{"compound": "LaTa3O6", "space_group": "C2/m", "method": "ML-r²SCAN+U", "ΔE_f [eV/atom]": -2.9}
{"compound": "t-ZrO2(001) on top of rhombohedral KLaO2(0001)", "method": "ML-r²SCAN+rVV10 with HSE06 band edges", "ΔE_v (ZrO2 relative to KLaO2) [eV]": -4.7}
{"compound": "ordered Al0.5Ga0.5F3", "space_group": "P-3m1", "method": "ML-r²SCAN+rVV10", "hole effective mass [m_e]": 5}
{"compound": "LaHfAsO6", "space_group": "P312", "method": "ML-HSE06", "predicted electronic band gap [eV]": 5.0}
{"compound": "Ga3AuO", "space_group": "Pnma", "method": "ML-HSE06", "predicted electronic band gap [eV]": 0.0}
{"compound": "Ba3Y4O9", "space_group": "P6322", "method": "ML-r2SCAN", "high-frequency dielectric constant ε_∞": 3.9}
{"compound": "Na3Tl4Au6Se5S6", "space_group": "P3c1", "method": "ML-r²SCAN+rVV10", "remark": "without LO-TO splitting", "highest-frequency Γ mode without LO–TO splitting [cm⁻¹]": 333}
{"compound": "Mo2CuSn5", "space_group": "P4/mmm", "system": "(112) slab", "method": "an ML model of the study of adsorption in HSE06+D4 (starting from r²SCAN's structures)", "HSE06-D4 E_ad of O [eV]": -0.5}
{"compound": "CsNaRe2O8", "space_group": "P-3m1", "method": "ML-r2SCAN", "modulus of rigidity (G) [GPa]": 9}
{"compound": "CaAc3GaP2O12", "space_group": "Pnma", "method": "ML-r²SCANh", "remark": "without LO-TO splitting", "highest-frequency Γ mode without LO–TO splitting [cm⁻¹]": 1019}
{"compound": "YNi2Al4", "space_group": "Pca21", "method": "ML-r2SCAN", "predicted electronic band gap [eV]": 0.0}
{"compound": "Np2Ni2In", "space_group": "P4/mbm", "system": "(221) slab", "method": "ML-r2SCAN", "work function φ [eV]": 3.4}